Estimates, from a fitted model

# ML-estimated thermal conductivity [W/mK]; ML-estimated melting point [K]; ML-estimated hardness H [GPa]
AlNaO8Ti3: 2.4 1654 8.7
Er6O2Sr: 7.5 1830 2.69
Si0.66Ge0.34: 77 1462 9.3
Bi6F7: 14 694 1.40
YPdSb0.92Al0.08 (F-43m): 1.9 1688 5.3
AgK3Te2: 1.1 992 0.488
Zr0.94Si0.06S2: 5.4 1578 2.85
K2VSe4: 0.9 838 1.05